Neural-network predictions for possibly hypothetical materials (not first-principles results)

[ML-r2SCAN+rVV10] a-InGeTeSe (atomic ratio In:Ge:Te:Se = 20:44:11:25) (remark: a learned potential made the glass): ΔE_form = -0.13 eV per atom
[ML-r2SCAN] Pt6ScZr5 (C2/m), neutral Pt vacancy (V(Pt)), Pt-rich chemical potentials: ΔE_f = 3.01 eV